Machine-learning estimates, not calculations

## SiO2, S atom at an interstitial site with charge +2, α-quartz
ML-estimated HSE06 results
migration enthalpy: 0.97 eV

## 3C-SiC, diffusing Zr interstitials in charge state 0
ML-r2SCAN results
hopping barrier for long-range diffusion: 1.62 eV

## GaSb (F-43m), Sc_Ga with a neighbouring V_Ga in the -1 charge state, zinc-blende
ML-predicted r2SCAN results
migration barrier: 1.69 eV

## TaN, substitutional Ge on the N sublattice diffusing with a N vacancy, WC-type
ML-estimated r2SCAN results
migration enthalpy: 4.5 eV

## GaN, F_i in charge state +1, wurtzite
ML-r2SCAN results
diffusion barrier: 1.69 eV

## ZrO2, C_O–V_O complex carrying total charge 0, tetragonal
surrogate r2SCAN results
rate-limiting migration barrier: 1.47 eV

## ZnO, O-site C with an adjacent O vacancy [+2], wurtzite
ML-predicted r2SCAN results
long-range migration barrier: 1.61 eV

## ZnTe (F-43m), vanadium migration by the interstitial mechanism, zinc-blende, charge +1
ML-predicted DFT (r2SCAN) results
migration barrier: 0.86 eV

## zinc-blende GaP, substitutional Y on the Ga sublattice diffusing with a Ga vacancy carrying total charge -3
estimated HSE06 results
rate-limiting migration barrier: 2.4 eV

## CaF2, interstitial S atoms in charge state -2, fluorite-type
surrogate HSE06 results
long-range migration barrier: 1.1 eV

## ZnS, Ba_int in charge state +2, zinc-blende
surrogate r2SCAN results
rate-limiting migration barrier: 1.11 eV

## TiO2, interstitial Au in charge state -1, anatase
surrogate HSE06 results
migration barrier: 1.07 eV

## Ni (Fm-3m), O_Ni with a neighbouring V_Ni, fcc
ML-predicted r2SCAN results
long-range migration barrier: 1.04 eV

## quartz-type GeO2, diffusing B interstitials in charge state +3
ML-predicted r2SCAN results
migration barrier: 0.87 eV

## SnO, +3 state of interstitially diffusing Cr, tetragonal
ML-predicted r2SCAN results
diffusion barrier: 0.99 eV

## LiTaO3, N on the O site paired with a O vacancy [-1], rhombohedral
estimated r2SCAN results
diffusion barrier: 3.28 eV